{"compound": "PbI2 monolayer on an Ag(100) electrode", "method": "ML-r2SCAN+rVV10", "unrelaxed work of separation [J/m²]": 0.4}